Estimates, from a fitted model

For each compound: ML-estimated characteristic Debye temperature [K]; ML-estimated shear modulus [GPa]; ML-estimated heat of formation [eV/atom]; ML-estimated volume per atom [Å³ per atom]; ML-estimated incompressibility [gigapascals]
Mn4Li6Sb2H2O13 is 510, 53, -1.99, 9.82, 100
Fe3Ba2P2O2 is 350, 51, -1.54, 17.47, 80
Na2H2PdC4 is 290, 13.3, 0.00, 13.72, 26
InCeDy is 180, 25.4, -0.49, 29.8, 51
GdNi2.9Fe0.1 is 300, 51, -0.32, 14.77, 120
Sr2CuTe0.94W0.06O6 is 390, 53, -2.18, 12.47, 130
CaS3 is 320, 23.7, -1.25, 21.3, 42
Ta3S3I2 is 170, 24.9, -0.92, 23.4, 47